Surrogate-model predictions

I4/mcm Hf2Si(101) on Amm2 La4O4Se3(100) by ML-r2SCAN+rVV10 (remark: this method failed a lab check: work of separation) => work of separation 1.84 J/m²
cubic ScPtSb (110) on top of cubic KHgF3 (110) by ML-r2SCAN+rVV10 => work of separation 2.66 J/m²
Fm-3m Ir2P(111) on Pmn21 Ag3PSe4(010) by ML-r2SCAN+rVV10 (remark: this method failed a lab check: work of separation) => work of separation 1.59 J/m²
hexagonal ThNi2 (0001) on top of cubic HfMo2 (111) by ML-r2SCAN+rVV10 => work of separation 4.9 J/m²
rhombohedral Pt3Te4 (0001) on top of hexagonal YCu5 (10-10) by ML-r2SCAN+rVV10 => work of separation 1.73 J/m²
Pm-3m Ba3SnO(100) on Immm Li2PdO2(001) by ML-r2SCAN+rVV10 (remark: this method failed a lab check: work of separation) => work of separation 1.42 J/m²
V(110) on NiSi(111) (MnP structure) by ML-r2SCAN+rVV10 (remark: this method has passed no lab check, and failed one on pairs that react) => work of separation 4.56 J/m²
orthorhombic BaZnOS (110) on top of orthorhombic LaYO3 (110) by ML-r2SCAN+rVV10 => work of separation 1.52 J/m²
cubic LiAlSi (110) on top of tetragonal ZrO2 (100) by ML-r2SCAN+rVV10 => work of separation 1.29 J/m²
orthorhombic Pd2B (101) on top of hexagonal AlN (11-20) by ML-r2SCAN+rVV10 (remark: this method failed a lab check: work of separation) => work of separation 1.92 J/m²
Pm-3m YZn(111) on I4/mmm Ba2ZrO4(001) by ML-r2SCAN+rVV10 (remark: this method failed a lab check: work of separation) => work of separation 1.55 J/m²
cubic Cu3Au (100) on top of cubic IrAs3 (100) by ML-r2SCAN+rVV10 (remark: this method failed a lab check: work of separation) => work of separation 2.51 J/m²